Neural-network predictions for real and hypothetical materials (not first-principles results)

compound  symmetry  case  method  remark  result
amorphous Si71Mo29 oxide  -  -  ML-r²SCAN with HSE06's shift  a learned potential made the glass; this method failed a lab check  predicted band gap energy by the Tauc method 4.4 eV
Y$_{5}$Si$_{3}$/AlAs(110)  -  -  ML-r²SCAN with HSE06 band edges  this method failed a lab check  electron Schottky barrier 0.6 eV
Ru$_{2}$B$_{3}$/AlN(10$\bar{1}$0)  -  -  ML-r2SCAN meta-GGA  -  interfacial energy 2.2 J m-2
LaAl(BO3)2  R-3  (14-50) surface  ML-r²SCAN+U  -  ionization energy 6.7 eV
TiZnCr2CuBO11  R3m  -  ML-r²SCAN+U+rVV10  -  bulk modulus B 127 GPa
melt-quenched amorphous Te$_{0.49}$Ti$_{0.45}$Sr$_{0.06}$O$_{x}$  -  -  ML-r²SCAN+rVV10  a learned potential made the glass  density ρ 4.8 g/cm3
monoclinic Cd$_{2}$(O$_{2}$)F$_{2}$  #12  -  ML-r2SCAN meta-GGA  -  average lattice thermal conductivity κ$_{L}$ at 300 K without isotope scattering (Boltzmann transport equation, r2SCAN) 5 W m-1 K-1
ZnS2O6Br2  P21/c  -  ML-r²SCAN and r²SCAN+rVV10  -  optical permittivity ε$_{opt}$ 2.9
trigonal Mo$_{3}$S$_{4}$Se$_{2}$  #156  -  ML-r²SCAN+rVV10  -  hole eff. mass 1.1 m_0
melt-quenched amorphous Ge–Sb–Te (48 at.% Ge, 28 at.% Sb and 24 at.% Te)  -  -  ML-r²SCAN with HSE06's shift  a learned potential made the glass; this method failed a lab check  predicted band gap energy by the Tauc method 0.3 eV
Lu2PdAg  P4/mmm  (001) surface  ML-r2SCAN meta-GGA  -  r2SCAN-calculated adsorption energy E$_{ads}$ for OH -2.5 eV
trigonal HgHf$_{2}$Cd$_{4}$  #164  -  ML-r2SCAN meta-GGA  -  predicted band gap 0.0 eV
SrY2Si3O10  P-1  at 300 K  ML-r2SCAN meta-GGA  -  isotope-pure lattice thermal conductivity (LTC) 3.1 W m-1 K-1
melt-quenched amorphous LaBO$_{x}$ (La:B = 51:49)  -  -  ML-r²SCAN with HSE06's shift  a learned potential made the glass; this method failed a lab check  predicted band gap energy by the Tauc method 6.0 eV
melt-quenched amorphous aluminum silicon yttrium oxynitride (Al$_{0.56}$Si$_{0.38}$Y$_{0.06}$O$_{1.188}$N$_{0.335}$)  -  -  ML-HSE06 hybrid DFT  a learned potential made the glass  predicted E$_{gap}$ (incl. tail states) 4.5 eV
AlP0.25Sb0.75/Hg0.3125Mg0.6875Se on InP(001)  -  -  ML-HSE06+SOC  this method failed a lab check  electron barrier from AlP$_{0.25}$Sb$_{0.75}$ into Hg$_{0.3125}$Mg$_{0.6875}$Se -0.7 eV
Cu$_{3}$Au(111)–monolayer BiOBr interface  -  -  ML-r²SCAN+rVV10  -  work per unit area to rigidly separate the interface 0.4 J m-2
YWO4  Cmmm  -  ML-r2SCAN meta-GGA  -  bulk modulus B 198 GPa
cubic Ba$_{2}$PdScO$_{6}$  #225  -  ML-HSE06 hybrid DFT  -  predicted band gap 0.0 eV
monoclinic Fe$_{2}$RhAl$_{4}$  #10  -  ML-r2SCAN meta-GGA  -  bulk modulus B 135 GPa
melt-quenched amorphous silicon aluminum oxynitride (Si$_{0.61}$Al$_{0.39}$O$_{0.902}$N$_{0.602}$)  -  -  an ML model of a learned potential  -  density ρ 2.8 g/cm3
monoclinic Y$_{4}$Nb$_{2}$In$_{3}$C$_{3}$  #15  (11$\bar{2}$)-oriented surface  ML-r2SCAN meta-GGA  -  r²SCAN adsorption energy of F -3.1 eV
triclinic BaIrP  #1  -  ML-PBEsol+SOC  -  room-temperature resistivity 118 μΩ·cm
YRh$_{5}$/Si(111), with F segregation  -  -  ML-r²SCAN with HSE06 band edges  this method failed a lab check  electron Schottky barrier 0.6 eV